Cs5InTe3 in P1, (2 -1 5) facet by an ML model of the study of adsorption in HSE06 (starting from r2SCAN+rVV10's structures) → HSE06-calculated hydrogen adsorption energy ΔE_H 0.23 eV
amorphous Nb71Ti29 by ML-r²SCAN (remark: a learned potential made the glass) → energy of formation 0.17 eV per atom
Cu3Fe12MgNi2O24 in C2/m, at a temperature of 300 K by ML-r2SCAN+U → κ_L (isotopically pure) 14.1 W/m·K
As4Cu2Hf2Rh2Zr in Pm by ML-r²SCAN → ħω_p 2.35 eV
ZrVSi/4H-SiC(0001) stack by ML-r2SCAN with HSE06 band edges (remark: this method failed a lab check) → electron injection barrier 1.32 eV
GaBO3(10-14) [R-3c]/Bi2SiO5(100) [Cmc2_1] stack by ML-r2SCAN+rVV10 (remark: this method failed a lab check) → interfacial work of separation 1.37 J/m²
NaNb3O8 (sodium triniobate) in Cmcm by ML-r²SCAN → static dielectric constant ε_0 16.2
Cd2CeIr in Cmcm, (1 3 1) facet by ML-r²SCAN → work function 3.57 eV